Properties predicted by machine learning (not calculations).

| formula | symmetry | case | theory | remark | result |
|---|---|---|---|---|---|
| LaPt3Be2 | P6/mmm | - | ML-r²SCAN | - | estimated E_gap 0.00 eV |
| ordered BeSe0.5S0.5 | I-42d | - | ML-r²SCAN | - | total (electronic + ionic) dielectric constant 7.4 |
| La5Pd2Al3 | Cmcm | - | ML-r2SCAN, quasi-harmonic to first order | - | r2SCAN-calculated average linear thermal expansivity at T = 300 K 12.5 ppm/K |
| C14H14Rh2Br2N4 | P-1 | - | ML-r2SCAN+rVV10 | - | hole mass 10.0 m₀ |
| CdS(0001) covered by Au3Cu | - | - | ML-r²SCAN | - | specific interfacial energy 0.62 J m-2 |
| TmSbTe3(001) surface | P2/m | from the bulk band edges | ML-r2SCAN+rVV10 | 4f levels left out | ionisation energy 5.21 eV |
| AlNi gate on Al2O3, with 2 interfacial O atoms per nm² | - | - | ML-r²SCAN | a learned potential made the glass | unrelaxed work of separation 2.40 J m-2 |
| TlF3·H2O | Cm | - | ML-optB86b-vdW | - | estimated E_gap 1.93 eV |
| a-B-Sr-Al-O (cation ratio B:Sr:Al = 78:15:7) | - | - | ML-r2SCAN+rVV10 | a learned potential made the glass | modulus of elasticity 47.7 GPa |
| SrMoO3(110) (cubic perovskite type) with a Cu(001) overlayer | - | - | ML-r2SCAN+rVV10 | this method failed a lab check | interfacial work of separation 1.59 J m-2 |
| VS2/α-In2Se3 monolayer (tetrahedral In down) junction | - | - | ML-r2SCAN+rVV10 | - | unrelaxed work of separation W_sep 0.25 J m-2 |
| a-Se-Si-Sb (15 at.% Si and 13 at.% Sb, balance Se) | - | - | ML-r2SCAN+D3 | a learned potential made the glass | energy of formation (E_form) -0.22 eV atom⁻¹ |
| Bi2Sn2S5 | Pnma | - | ML-r2SCAN+rVV10 | - | enthalpy of formation -0.44 eV atom⁻¹ |
| BaAu3P | Cmcm | - | ML-r²SCAN | - | enthalpy of formation -0.58 eV atom⁻¹ |
| Sr7H12Cl2 | P-6 | - | ML-r²SCAN | - | clamped-ion permittivity ε∞ computed with the r2SCAN functional 3.61 |
| a-SiO2/a-HfO2 interface with Lu–Eu oxide interlayer (cation ratio 50:50) | - | - | ML-r²SCAN | a learned potential made the glass; this method failed a lab check; the HfO2 is largely crystalline | threshold voltage shift ΔVth -0.349 V |
| Hf2NbSi | P21/m | - | ML-r2SCAN, quasi-harmonic to first order | - | r2SCAN-calculated average linear thermal expansivity at T = 300 K 6.9 ppm/K |
| Rh5Pd3 | Im-3m | (211) surface | ML-r²SCAN | - | surface energy per unit area 2.11 J m-2 |
| c-BN(110) covered by Zr3Au | - | - | ML-r²SCAN | - | specific interfacial energy 2.52 J m-2 |
| manganese | I-43m | In as a dilute alloying solute | ML-r²SCAN | - | dissolution energy from the elemental solute -0.15 eV |
| cubic Si(111) covered by monoclinic AlWO4(20-1) | - | - | ML-r2SCAN+rVV10 with HSE06 band edges | - | valence band offset ΔEv (positive if lower in the substrate) -1.31 eV |
| NbMnAs2 | P2/c | - | ML-r²SCAN | - | plasma energy 2.54 eV |
| Au(110)/SnS2 monolayer junction | - | - | ML-r2SCAN+rVV10 with HSE06 band edges | this method failed a lab check | electron injection barrier 0.16 eV |
| AlN(10-10) covered by Hf3Ge2 | - | - | ML-r²SCAN | - | specific interfacial energy 2.00 J m-2 |
| Mg2HfIr2Au(113) surface | P4/mmm | - | ML-GGA-PBEsol | - | workfunction 4.25 eV |
| Ni3Be gate on Al2O3, with 7 interfacial O atoms per nm² | - | - | ML-r²SCAN | a learned potential made the glass; this method failed a lab check | metal gate effective work function 5.66 eV |
| NaTaWO6(101) surface | Imma | - | ML-r²SCAN | - | ionisation energy 6.41 eV |
| PrPd2P2 | P4/nmm | (100) surface | ML-r²SCAN | - | workfunction 4.13 eV |
| Zr4W3N2O17 | Pnma | - | ML-r2SCAN and r2SCAN+rVV10 | - | total (electronic + ionic) dielectric constant 12.0 |
| ordered BeIn0.5Al0.5Te2 | I-4 | lithium-for-beryllium substitution | an ML model of the study of a defect (r2SCAN+rVV10, against HSE06's band edges) | further charges may be stable | E_form (mid-gap Fermi level, growth conditions favoring the defect) -0.13 eV |
| Y2ZrAl2Ga4Co9 | R3 | - | ML-r²SCAN | without LO-TO splitting | maximum zone-center phonon frequency (no LO-TO splitting) 337 cm^-1 |
| Bi(0001) on CaWO4(112) (scheelite structure) | - | - | ML-r2SCAN+rVV10 with HSE06 band edges | - | electron injection barrier 1.25 eV |